Surrogate-model predictions

compound; case; functional; remark; result
C-type Y2O3; S–W defect pair (S_O–W_Y); surrogate HSE; shallow levels aren't counted; transition level below conduction band (+5/+3) 4.79 eV
rutile (TiO2); defect pair of Ti-site Ag and a vanadium interstitial defect; ML-estimated HSE; shallow levels aren't counted; transition level below conduction band (+4/+3) 3.26 eV